Read every value below as a machine-learned estimate of what the stated method would give, not as a calculation or measurement. Some random noise has been added.

In ML-estimated r²SCAN, the work of separation associated with LiTaO3(10-10) coated with Cr(110), with S at a dose of 8.5e14 cm^-2 at the boundary (remark: not checked against measurements) is 0.17 J/m^2.
At the ML-estimated r²SCAN+rVV10 level, the work of separation (relaxed, with the impurity staying on whichever surface gives the lower energy) for Ni(111) deposited over S at an areal density of 3.4 nm^-2 on SrMoO4(001) (remark: this method failed a lab check: a work of adhesion's change between two substrates) is 0.44 J/m^2.
This section concerns the NiAl(110)/WB(112) interface with C at a coverage of 0.15 ML (remark: not checked against measurements), whose work of separation (relaxed separated slabs minus the joined interface, per unit area, with the impurity on its preferred side) in ML-estimated r²SCAN is 2.84 J/m^2.
Based on ML-estimated r²SCAN+rVV10, the relaxed adhesion energy (work per area to split the interface, minimized over which surface keeps the impurity) for an overlayer of NiAl(110) on Ta2C(01-12) with B at a dose of 1.0e15 cm^-2 at the buried interface (remark: this method has passed no lab check, and failed one on pairs that react) is estimated at 3.99 J/m^2.
For Pt(001) in contact with HfSiO4(100) across an interface containing 9.4 C atoms per square nanometre (remark: not checked against measurements), the ML-estimated r²SCAN interfacial work of separation is about 0.7 J/m^2.
The ML-estimated r²SCAN+rVV10 result for the work of separation (relaxed, with the impurity staying on whichever surface gives the lower energy) of an overlayer of Cu(111) on Si-terminated La2SiO5(010) with a sheet density of 4.0e14 C atoms per cm² at the buried interface (remark: this method failed a lab check: a work of adhesion's change between two substrates) is 0.9 J/m^2.
The ML-estimated r²SCAN data give the work of adhesion (energy per area to part the interface into relaxed surfaces, leaving the impurity where the energy is lower) for an overlayer of Sb(0001) on Sc2O3(110) with 1.50 ML of F at the buried interface (remark: not checked against measurements) as about 0.87 J/m^2.
Result for the interface between Rh(001) and B-terminated NbB2(0001) containing 3.4 atoms/nm² of N (remark: not checked against measurements), ML-estimated r²SCAN level, separation energy per unit area (after relaxation, impurity kept on the side that minimizes the energy): 3.0 J/m^2.
Here the relaxed film-substrate work of separation for the NiAl(110)/rock salt-structured TaN(110) interface after the addition of N at a coverage of 1/2 ML (remark: not checked against measurements) is given by ML-estimated r²SCAN as 1.35 J/m^2.
Within the ML-estimated r²SCAN approximation, the relaxed interfacial work of separation for Cd(0001) on B-terminated NbB2(0001) with 12.0 atoms of Cl per square nanometre trapped beneath the film (remark: not checked against measurements) takes the value 0.0 J/m^2.
Q: What is the ML-estimated r²SCAN relaxed work of adhesion for Al(111) deposited over a sheet density of 1.1e15 F atoms per cm² on SrF2(110) (remark: not checked against measurements)? A: 0.9 J/m^2.
Method: ML-estimated r²SCAN+rVV10; property: relaxed interfacial work of separation; structure: the Cd(0001)/BaWO4(001) interface with P at a dose of 1.2e15 cm^-2 (remark: this method failed a lab check: a work of adhesion's change between two substrates); value: about 0.2 J/m^2.
The table lists the ML-estimated r²SCAN relaxed work of separation (cost per unit area of detaching the film, with the impurity on the more favourable face) for Al(001) in contact with Al-terminated AlB2(0001) across an interface containing 8.6 atoms/nm² of Cl (remark: not checked against measurements) as 0.0 J/m^2.
Using ML-estimated r²SCAN, we find that the separation energy per unit area (after relaxation, impurity kept on the side that minimizes the energy) for an overlayer of Cr(110) on WB(112) with 0.33 ML of N at the buried interface (remark: not checked against measurements) is about 3.23 J/m^2.
For the relaxed work of adhesion of Co(0001)/AlN(10-10) with 4.9 atoms of S per square nanometre between film and substrate (remark: this method failed its lab check), ML-estimated r²SCAN+rVV10 yields 0.9 J/m^2.
